Surrogate-model predictions for materials that may not exist (not calculations)

[ML-r²SCAN+rVV10 with HSE06 band edges] single-layer ZrS3 on a NbS2 electrode (remark: this method failed a lab check): Schottky barrier height for electrons = 1.5 eV